# Output of a DFT surrogate for materials that may not exist (not calculations)

Calculations on In0.4375Ga0.5625As/InAs on InP(110) with ML-HSE06+SOC (remark: this method failed a lab check) yield a valence-band offset (first layer minus the second layer) of -0.18 eV.